Estimates from a network trained on simulations for known or invented materials

When the TaNi2/Cd2SeTe (001) interface is calculated with ML-r2SCAN with HSE06 band edges (remark: this method failed a lab check), the Ec − EF at the interface is 0.16 eV.
We ran ML-r2SCAN with HSE06 band edges on the ScPd3/β-Ga2O3 (-201) interface (remark: this method failed a lab check) and found that its Ec − EF at the interface is -0.08 eV.
When the Zr3Si2/AlN (000-1) interface is calculated with ML-r2SCAN with HSE06 band edges (remark: this method failed a lab check), the Ec − EF at the interface is 2.37 eV.
When MoN on ZnO(0001) is calculated with ML-r2SCAN with HSE06 band edges (remark: this method failed a lab check), the Ec − EF at the interface is -0.41 eV.
When SnP3 on GaP(001) is calculated with ML-r2SCAN with HSE06 band edges (remark: this method failed a lab check), the Ec − EF at the interface is 1.07 eV.
We ran ML-r2SCAN with HSE06 band edges on the Y3Si5/3C-SiC (001) interface (remark: this method failed a lab check) and found that its Ec − EF at the interface is 0.22 eV.
We ran ML-r2SCAN with HSE06 band edges on the Sc/β-Ga2O3 (100) interface (remark: this method failed a lab check) and found that its Ec − EF at the interface is 0.06 eV.
When the FeB4/InGaAs2 (110) interface is calculated with ML-r2SCAN with HSE06 band edges (remark: this method failed a lab check), the Ec − EF at the interface is -0.20 eV.
We ran ML-r2SCAN with HSE06 band edges on YZn on diamond(110) (remark: this method failed a lab check) and found that its Ec − EF at the interface is 4.34 eV.
We ran ML-r2SCAN with HSE06 band edges on Rh2Ge on Si(001) (remark: this method failed a lab check) and found that its Ec − EF at the interface is 0.63 eV.
We ran ML-r2SCAN with HSE06 band edges on the LuSi/ZnO (000-1) interface (remark: this method failed a lab check) and found that its Ec − EF at the interface is -0.10 eV.
When the TaNi2/BP (001) interface is calculated with ML-r2SCAN with HSE06 band edges (remark: this method failed a lab check), the Ec − EF at the interface is 1.26 eV.
We ran ML-r2SCAN with HSE06 band edges on the V3Ir/6H-SiC (0001) interface (remark: this method failed a lab check) and found that its Ec − EF at the interface is 0.91 eV.
When the CoSb/CdS (0001) interface is calculated with ML-r2SCAN with HSE06 band edges (remark: this method failed a lab check), the Ec − EF at the interface is 0.31 eV.
When AuCu on AlGaN2(000-1) is calculated with ML-r2SCAN with HSE06 band edges (remark: this method failed a lab check), the Ec − EF at the interface is 3.12 eV.
When YPd on Si(001), with segregated Sb is calculated with ML-r2SCAN with HSE06 band edges (remark: this method failed a lab check), the Ec − EF at the interface is 0.22 eV.
When the YGa2/AlSb (110) interface is calculated with ML-r2SCAN with HSE06 band edges (remark: this method failed a lab check), the Ec − EF at the interface is 0.83 eV.
When the LaTe/6H-SiC (0001) interface is calculated with ML-r2SCAN with HSE06 band edges (remark: this method failed a lab check), the Ec − EF at the interface is 0.66 eV.
When the Pt2Si/4H-SiC (0001) interface is calculated with ML-r2SCAN with HSE06 band edges (remark: this method failed a lab check), the Ec − EF at the interface is 1.80 eV.
We ran ML-r2SCAN with HSE06 band edges on the TiIr/Si (111) interface, with Be segregated at the interface (remark: this method failed a lab check) and found that its Ec − EF at the interface is 0.46 eV.
When HfMo2 on Si(111) is calculated with ML-r2SCAN with HSE06 band edges (remark: this method failed a lab check), the Ec − EF at the interface is 0.33 eV.
When the YGa/InP (001) interface is calculated with ML-r2SCAN with HSE06 band edges (remark: this method failed a lab check), the Ec − EF at the interface is 0.10 eV.
When the Mo3S4/ZnSe (001) interface is calculated with ML-r2SCAN with HSE06 band edges (remark: this method failed a lab check), the Ec − EF at the interface is 1.49 eV.
When TaRu on 3C-SiC(110) is calculated with ML-r2SCAN with HSE06 band edges (remark: this method failed a lab check), the Ec − EF at the interface is 0.61 eV.
We ran ML-r2SCAN with HSE06 band edges on ErAs on GaN(000-1) (remark: this method failed a lab check; 4f levels left out) and found that its Ec − EF at the interface is 0.71 eV.
We ran ML-r2SCAN with HSE06 band edges on the VNi2Ga/Si (111) interface (remark: this method failed a lab check) and found that its Ec − EF at the interface is 0.44 eV.
We ran ML-r2SCAN with HSE06 band edges on the YGe/InGaAs2 (110) interface (remark: this method failed a lab check) and found that its Ec − EF at the interface is -0.20 eV.
We ran ML-r2SCAN with HSE06 band edges on the IrO2/SiGe (001) interface (remark: this method failed a lab check) and found that its Ec − EF at the interface is 0.73 eV.
When the Ti5Te4/O-terminated diamond (001) interface is calculated with ML-r2SCAN with HSE06 band edges (remark: this method failed a lab check), the Ec − EF at the interface is 2.62 eV.
We ran ML-r2SCAN with HSE06 band edges on ScZn12 on GaAs(110) (remark: this method failed a lab check) and found that its Ec − EF at the interface is 0.51 eV.
We ran ML-r2SCAN with HSE06 band edges on the Ni4B3/GaN (000-1) interface (remark: this method failed a lab check) and found that its Ec − EF at the interface is 0.44 eV.
We ran ML-r2SCAN with HSE06 band edges on the PdGe/c-BN (110) interface (remark: this method failed a lab check) and found that its Ec − EF at the interface is 2.52 eV.